Within ML-r²SCAN, a neutral vacant O site (Va_O) in orthorhombic GaPO2F2 [Pnma] (in the oxygen-rich limit) is found to have a formation energy of 3.99 eV. Po on Se's site in Ba3PoSe2 [P42/mnm] (in the growth that favours it most) was studied in ML-r2SCAN with HSE06 band edges (remark: further charges may be stable), where its formation energy with Fermi level in mid gap equals 0.15 eV. Rh(001) on Hf-ended SrHfO3(010) (orthorhombic perovskite structure) was studied in ML-r2SCAN+rVV10 with HSE06 band edges, where its electron barrier equals 2.93 eV. tetragonal Zr12SiGe2N9 [I4/mmm] was studied in ML-r²SCAN, where its phonon-limited resistivity at 300 K equals 50 μΩ cm. LuCoMo6SeS8 [Cm] was studied in ML-r²SCAN, where its shear modulus equals 42.3 GPa. Within ML-r2SCAN+rVV10, the (001) tetragonal La3SiTe2 surface [I4/mmm] is found to have a surface energy of 0.55 J/m². the (10-14) rhombohedral Ba2RhRuO6 surface [R-3] (from the bulk band edges) was studied in ML-HSE06, where its ionization energy equals 5.84 eV. Within ML-r2SCAN+rVV10, Cm ScAl3N4(010) [wurtzite (11-20)] on F-43m ScAuSn(110) (remark: this method failed a lab check) is found to have a work of separation of 1.59 J/m². Within ML-HSE06, a-Ge12As6Sb16Se66 (remark: a learned potential made the glass) is found to have a predicted gap without tail states of 2.13 eV. A neutral vacant La site (Va_La) in trigonal La6Ir2Au [P-3m1] (in the lanthanum-rich limit) was studied in ML-r²SCAN, where its formation energy equals 1.57 eV. bilayer CdBr2 was studied in ML-r2SCAN+rVV10 (remark: this method failed a lab check), where its work of separation equals 0.185 J/m². orthorhombic Sr3Mg5Zn6 [Immm] was studied in ML-r²SCAN, where its plasma frequency equals 4.07 eV. Within ML-r²SCAN, AgNa4In [C2/m] is found to have a plasma frequency of 4.06 eV. Ga6B [R-3m] was studied in ML-PBEsol, where its phonon-limited resistivity at 300 K equals 17.5 μΩ cm. triclinic Sc2Se5 [P-1] was studied in ML-r2SCAN+rVV10, where its bulk modulus equals 43.4 GPa. trigonal Ca3Te4O2 [P32] was studied in ML-r2SCAN and HSE06, where its static dielectric constant equals 21.8.